Surrogate-model predictions

P4/mmm SrNb4O6(001) on F-43m ScAuSn(100) was studied in surrogate r²SCAN+rVV10 (remark: this method failed a lab check: work of separation), where its separation work equals 1.17 J m⁻².
Within surrogate r²SCAN+rVV10, the interface between CoAl (110) and rutile-structured RuO2 (101) (remark: this method has passed no lab check, and failed one on pairs that react) is found to have an ideal work of separation (W_sep) of 3.17 J m⁻².
Fe(110) on ZnTiO3(10−14) (ilmenite structure) was studied in surrogate r²SCAN+rVV10 (remark: this method failed a lab check: a work of adhesion's change between two substrates), where its ideal work of separation (W_sep) equals 1.82 J m⁻².
Within surrogate r²SCAN+rVV10, P63/mmc Ti3AlC2(0001) on Pmc21 AlGaN2(010) [wurtzite (10-10)] (remark: this method failed a lab check: work of separation) is found to have a separation work of 4.06 J m⁻².
a cubic InSb (110)/orthorhombic CaZrO3 (001) junction was studied in surrogate r²SCAN+rVV10, where its separation work equals 0.55 J m⁻².
Within surrogate r²SCAN+rVV10, a cubic PtAl (100)/tetragonal Zr3Ge (100) junction is found to have a separation work of 3.11 J m⁻².
Within surrogate r²SCAN+rVV10, Pmmn CuTe(001) on Pm-3n Mo3Ge(100) is found to have a separation work of 1.85 J m⁻².
a tetragonal TiH2 (101)/lorándite TlAsS2 (001) junction was studied in surrogate r²SCAN+rVV10 (remark: this method failed a lab check: work of separation), where its separation work equals 0.8 J m⁻².